# Surrogate-model predictions for real and hypothetical materials (not first-principles results)

compound & symmetry & case & functional & remark & result \\
\hline
amorphous Al87Zn13 oxide & - & - & ML-r2SCAN with HSE06's shift & a learned potential made the glass; this method failed a lab check & predicted Tauc-plot optical bandgap 4.80 eV \\
Zr$_{0.71}$Si$_{0.29}$O$_{1.405}$N$_{0.396}$ glass & - & - & ML-r2SCAN+rVV10 & a learned potential made the glass & ΔE$_{f}$ -2.98 eV per atom \\
Ca$_{2}$[B$_{3}$O$_{4}$(OH)$_{4}$]Br & P2$_{1}$/c & - & ML-DFT (r2SCAN) & - & effective mass of a hole (m*$_{h}$) 8.3 m_0 \\
ZnO & P6$_{3}$mc & neutral Zn vacancy, Zn-rich conditions & ML-r2SCAN+U & - & E$_{form}$ 6.37 eV \\